Machine-learning estimates, not calculations

ML-HSE06 hybrid DFT gives a nearest-neighbor Y(Si)–Li(Si) pair in α-quartz silicon dioxide an E_b (positive if bound) for Li(Si)′ + Y(Si)′ -> (Li(Si)–Y(Si))′′ of 1.37 eV.
ML-predicted r2SCAN meta-GGA gives C migration by the vacancy mechanism in HfO2 [Pca21] (polar orthorhombic, on O's site, paired with a vacancy of O, charge +2) a migration barrier of 1.44 eV.
ML-estimated HSE06 hybrid DFT predicts that a nearest-neighbor O(i)–In(Hf) pair in HZO [Pc] (ordered arrangement of the alloy atoms) has an E_b (positive if bound) for In(Hf)′ + O(i)′′ + 2 e⁻ -> (In(Hf)–O(i))′′′′′ of -0.02 eV.
surrogate r2SCAN meta-GGA gives Ca migration by the interstitial mechanism in SiC [F-43m] (3C, charge +2) a migration barrier of 2.25 eV.
surrogate HSE06 hybrid DFT predicts that a nearest-neighbor Sc(Al)–Be(Al) pair in wurtzite aluminum nitride [P6_3mc] has an E_b (positive if bound) for Be(Al)′ + Sc(Al)^× -> (Be(Al)–Sc(Al))′ of 0.1 eV.
ML-estimated HSE06 hybrid DFT gives Y on B's site next to a vacancy of N in h-BN [P63/mmc] (remark: shallow levels aren't counted) a (+2/+1) level relative to the valence band maximum of 0.01 eV.
estimated HSE06 hybrid DFT predicts that a nearest-neighbor C(i)–Cd(Ga) pair in wurtzite gallium(III) nitride has an E_b (positive if bound) for Fermi level in the middle of the gap of 1.12 eV.
ML-predicted HSE06 hybrid DFT predicts that a nearest-neighbor Li(i)–Ga(P) pair in zinc-blende indium(III) phosphide [F-43m] (remark: shallow levels aren't counted) has a (+1/0) level relative to the valence band maximum of 0.55 eV.
ML-HSE06 hybrid DFT predicts that Ag on Si's site next to Pd on Si's site in diamond cubic Si [Fd-3m] has an E_b (positive if bound) for Ag(Si)^× + Pd(Si)^• -> (Ag(Si)–Pd(Si))^• of 1.55 eV.
ML-predicted HSE06 hybrid DFT gives interstitial C next to interstitial K in zinc-blende GaAs [F-43m] an E_b (positive if bound) for Fermi level at the conduction band minimum of 0.74 eV.
estimated HSE06 hybrid DFT predicts that C on O's site next to interstitial N in hexagonal La2O3 [P-3m1] (remark: shallow levels aren't counted) has a (+1/0) level relative to the valence band maximum of 3.45 eV.
estimated HSE06 hybrid DFT gives a nearest-neighbor Mg(Sn)–As(O) pair in rutile stannic oxide (remark: shallow levels aren't counted) a (+5/+3) level relative to the valence band maximum of 0.89 eV.
ML-HSE06 hybrid DFT predicts that a nearest-neighbor F(i)–N(O) pair in θ-aluminium oxide [C2/m] (remark: shallow levels aren't counted) has a (+2/+1) level relative to the valence band maximum of 1.4 eV.
ML-HSE06 hybrid DFT predicts that In on As's site next to Lu on In's site in CuAu-I ordered InGaAs2 [P-4m2] (an ordered alloy) has an E_b (positive if bound) for neutral pair from neutral constituents of 0.19 eV.
estimated HSE06 hybrid DFT predicts that a nearest-neighbor Sc(Mg)–As(Mg) pair in B1 magnesia has an E_b (positive if bound) for As(Mg)^•• + Sc(Mg)^• -> (As(Mg)–Sc(Mg))^••• of -0.63 eV.
ML-predicted r2SCAN meta-GGA predicts that P migration by the vacancy mechanism in Ti [P63/mmc] (hcp, on Ti's site, paired with a vacancy of Ti) has a migration barrier of 1.06 eV.